Predictions of a model fitted to DFT for materials that may not exist.

ML-DFT-r2SCAN run on Ba7Sr4Ca [C2/m] finished: elastic stiffness C13 = 3 GPa
ML-DFT-r2SCAN run on Ca2Mn7Ga3Fe3Ge3Pt4 [P-4m2] finished: elastic stiffness C13 = 77 GPa
ML-DFT-r2SCAN run on TlOCN [P2] finished: elastic stiffness C13 = 14 GPa
ML-DFT-r2SCAN run on orthorhombic Ti3ReAg2Sn2W [Pmm2] finished: elastic stiffness C13 = 103 GPa
ML-DFT-r2SCAN run on monoclinic MnPdSe2NO2 [Cm] finished: elastic stiffness C13 = 20 GPa
ML-r²SCAN+rVV10 run on monoclinic BaGeAs2 [P2_1/c] finished: elastic stiffness C13 = 27 GPa
ML-DFT-r2SCAN run on Rh2AuZn3 [P4/mmm] finished: elastic stiffness C13 = 147 GPa
ML-DFT-r2SCAN run on orthorhombic NaCaRh4Ge4 [Ama2] finished: elastic stiffness C13 = 68 GPa
ML-DFT-r2SCAN run on Mn3Co2Ge5 [C2] finished: elastic stiffness C13 = 45 GPa
ML-DFT-r2SCAN run on Y2Sc2AlZn2Ag2 [Cmm2] finished: elastic stiffness C13 = 61 GPa
ML-DFT-r2SCAN run on orthorhombic In3BP3Pt2 [Aem2] finished: elastic stiffness C13 = 70 GPa
ML-DFT-r2SCAN run on tetragonal Li2TiF6 [P4_2/mnm] finished: elastic stiffness C13 = 32 GPa
ML-DFT-r2SCAN run on Sc4CuZnAu2 [R-3m] finished: elastic stiffness C13 = 64 GPa
ML-DFT-r2SCAN run on tetragonal Ca11Ta3Nb12Cu2Au [P4/mmm] finished: elastic stiffness C13 = 29 GPa
ML-DFT-r2SCAN run on tetragonal Ag4Au4Al [I4/mmm] finished: elastic stiffness C13 = 119 GPa
ML-DFT-r2SCAN run on hexagonal Zr2SeAsS [P6_3/mmc] finished: elastic stiffness C13 = 32 GPa
ML-r²SCAN+rVV10 run on tetragonal CaMgNb2Se4S2 [I-4m2] finished: elastic stiffness C13 = 32 GPa
ML-DFT-r2SCAN run on tetragonal Ba2ErCu3O6 [P4/mmm] finished: elastic stiffness C13 = 48 GPa
ML-DFT-r2SCAN run on Mg2AsBr [I-42d] finished: elastic stiffness C13 = 28 GPa
ML-DFT-r2SCAN run on triclinic Mg5Cd3PoSe7 [P-1] finished: elastic stiffness C13 = 31 GPa
ML-DFT-r2SCAN run on hexagonal Sc2TaMnCr2 [P6_3mc] finished: elastic stiffness C13 = 43 GPa
ML-DFT-r2SCAN run on YSc2V6Pd4Se6 [P-62m] finished: elastic stiffness C13 = 64 GPa
ML-r²SCAN+U run on Cs9Sr4Fe2Si4O18 [R3m] finished: elastic stiffness C13 = 33 GPa
ML-DFT-r2SCAN run on Hg5S8 [C2/m] finished: elastic stiffness C13 = 20 GPa